These calculated values have been blurred a little, so none is exact

With approximate HSE06, we obtain for N on P's site next to N on P's site in zinc-blende GaP [F-43m] a binding energy E_b for neutral pair from neutral constituents (positive means attraction) of -0.12 eV. With approximate HSE06, we obtain for the N_O–N_O center in alpha-SnO [P4/nmm] a binding energy E_b for N_O⁻ + N_O⁻ → (N_O–N_O)²⁻ (positive means attraction) of -0.73 eV. Calculations on Zn on In's site next to interstitial F in bixbyite In2O3 [Ia-3] with approximate HSE06 (remark: Zn_In–F_i(+1) can rearrange into a lower defect; Zn_In–F_i can rearrange into a lower defect; the host may rearrange around Zn_In(+1); F_i can rearrange into a lower defect) yield a binding energy E_b for Zn_In⁺ + F_i⁰ → (Zn_In–F_i)⁺ (positive means attraction) of 0.26 eV. Calculations on the Si_Hf–Ta_Hf center in o-HfO2 [Pca21] with approximate HSE06 (remark: the host may rearrange around Si_Hf–Ta_Hf(+3)) yield a (2+/3+) charge transition level above the VBM of 0.32 eV. With approximate HSE06, we obtain for Be_i migration in ordered crystalline ZnGaInO4 (q = +2) a migration energy along [0 1 0] of 1 eV. Calculations on Zn migration by the vacancy mechanism in Ru [P63/mmc] (hcp, on Ru's site, paired with a vacancy of Ru) with approximate r2SCAN yield an energy barrier for three-dimensional migration of 2.43 eV. With approximate HSE06, we obtain for the Be_In–Be_In center in zinc blende InP a binding energy E_b for Be_In⁻ + Be_In⁻ → (Be_In–Be_In)²⁻ (positive means attraction) of -0.39 eV. With approximate HSE06, we obtain for the Al_B–Mg_B center in h-BN (remark: Al_B–Mg_B(-1) is lower with its parts further apart) a binding energy E_b for E_F = E_v + E_g/2 (positive means attraction) of 0.84 eV. Calculations on the La_Zr–Ti_Zr center in m-ZrO2 with approximate HSE06 yield a binding energy E_b for La_Zr⁻ + Ti_Zr⁻ → (La_Zr–Ti_Zr)²⁻ (positive means attraction) of 0.06 eV. With approximate HSE06, we obtain for O on As's site next to Si on Ga's site in zinc-blende GaAs [F-43m] a binding energy E_b for O_As⁺ + Si_Ga⁺ → (O_As–Si_Ga)²⁺ (positive means attraction) of 0.24 eV. With approximate HSE06, we obtain for the Ta_Hf–O_i center in ZrHfO4 [Pc] (atomically ordered alloy) (remark: the host may rearrange around Ta_Hf–O_i(-3)) a binding energy E_b for Ta_Hf⁻ + O_i²⁻ → (Ta_Hf–O_i)³⁻ (positive means attraction) of 0.58 eV. Calculations on C_O in rutile SnO2 with approximate HSE06 (remark: C_O(+4) may not be converged; the host may rearrange around C_O(+4)) yield a (2+/4+) charge transition level above the VBM of 1.3 eV.